# Predictions of a model fitted to DFT for real and hypothetical materials (not first-principles results)

Calculations on BaVOF4 (R3, no. 146) with ML-HSE06 yield an estimated band gap of 3.85 eV. With ML-r2SCAN, we obtain for In2Hf3N4 (10-13) (P-3m1, no. 164) a work function of 3.41 eV. With ML-r2SCAN+U, we obtain for Mg3CoP6O20 (P21/m) an electron effective mass of 34 electron masses. With ML-r2SCAN, we obtain for SrAl3Ge2 (R-3m, no. 166) a plasma frequency of 4.52 eV. Calculations on TeSe3 (R3m) with ML-r2SCAN+rVV10 yield a hole mass of 0.60 m_e. Calculations on Y18In21Te3N37 (Pm, no. 6) with ML-r2SCAN yield an estimated band gap of 0.62 eV. With ML-HSE06, we obtain for MnFe15P64 (11-1) (C2, no. 5) (from the bulk band edges) an ionization energy of 5.71 eV. With ML-r2SCAN+rVV10, we obtain for Mo2C(111) with a Li(110) overlayer (remark: this method failed a lab check) a work of separation of 2.37 J/m². Calculations on Ti3C (R-3m) with ML-r2SCAN yield a plasma frequency of 3.07 eV. Calculations on Li3CsTe2 (101) (Pnma, no. 62) with ML-r2SCAN+rVV10 yield a surface energy of 0.34 J/m². With ML-r2SCAN, quasi-harmonic to first order, we obtain for Rh4As3 (Pnma) a mean linear thermal expansion at 300 K by r2SCAN of 9.7 10⁻⁶/K. Calculations on VCrGa2 (I4/mmm, no. 139) with ML-PBEsol yield a formation energy of -0.08 eV per atom. Calculations on amorphous Ca51La37Ti12 with ML-r2SCAN (remark: a learned potential made the glass) yield a formation energy of 0.16 eV/atom. Calculations on melt-quenched amorphous Sn–Ge–Te–Se (18 at.% Sn, 21 at.% Ge, 7 at.% Te and 54 at.% Se) with ML-r2SCAN+rVV10 (remark: a learned potential made the glass) yield a formation energy of -0.23 eV/atom. Calculations on an In0.6875Ga0.3125As/AlAs heterostructure grown on GaAs0.6875Sb0.3125(001) with ML-HSE06 + SOC (remark: this method failed a lab check) yield a hole barrier from the first layer into the second of 0.58 eV. With ML-PBEsol + SOC, we obtain for SnNbS2 (P-6m2, no. 187) a phonon-limited resistivity at 300 K of 33.0 μΩ cm.